Machine-learning estimates for known or invented materials (not calculations)

Formula  Symmetry  Case  Functional  Remark  Result
potassium sulfamate (KNH2SO3)  Pnma, #62  -  ML-r2SCAN shifted to the HSE06 gap  -  index of refraction at 589 nm 1.55
intermetallic SrMg5Ni2  P1, #1  -  ML-r2SCAN meta-GGA  -  reflectivity (450 nm) 67.0 %
AgZn2InS4  I-42m  F on S's site, in the growth that favours it most  ML-r2SCAN with HSE06 band edges  further charges may be stable  charge-state +1 formation energy (EF at the VB maximum) 0.10 eV
Fm-3m yttrium monoselenide (100) on an Im-3m tungsten(100) substrate  -  -  ML-r2SCAN+rVV10  -  contact potential Vc -1.70 eV